Q: What does ML-r²SCAN give for Zr$_4$Sc$_2$Mn$_2$Zn$_3$Ir (Immm)?
A: The formation energy is -0.35 eV/atom.

Task: estimate the ML-r²SCAN result for Sc$_2$PdGa$_3$ (Fmmm).
Answer: formation energy -0.75 eV/atom

Q: What does ML-r²SCAN give for LaTi4Pt2 (R3m)?
A: The formation energy is -0.63 eV/atom.

Task: estimate the ML-r²SCAN result for Ca$_2$PtGa$_2$ (Immm).
Answer: formation energy -0.78 eV/atom